These calculated values have been blurred a little, so none is exact.

The approximate r2SCAN meta-GGA number for the transition level above valence band (+2/+1) of a defect pair of a substitutional antimony dopant and a substitutional antimony dopant in diamond cubic silicon is about 0.32 eV.
In the case of Al on Si's site next to S on O's site in α-quartz SiO2 (P3221) (remark: Al_Si–S_O(+3) may not be converged), the transition level above valence band (+3/+2) from approximate HSE06 hybrid DFT is 0.93 eV.
Q: What is the approximate HSE06 hybrid DFT transition level above valence band (-1/-2) for a defect pair of gallium-site indium and a gallium vacancy in α-gallium(III) nitride (remark: In_Ga–v_Ga can rearrange into a lower defect)? A: 1.6 eV.
Our approximate HSE06 hybrid DFT estimate of the transition level above valence band (+1/-1) for silicon-site arsenic in low quartz (silicon dioxide) is about 4.4 eV.
This section concerns a defect pair of arsenic-site nitrogen and an interstitial hydrogen atom in zincblende gallium(III) arsenide (F4̄3m, No. 216) (remark: the host may rearrange around N_As–H_i(-1)), whose transition level above valence band (0/-1) in approximate r2SCAN meta-GGA is 0.44 eV.
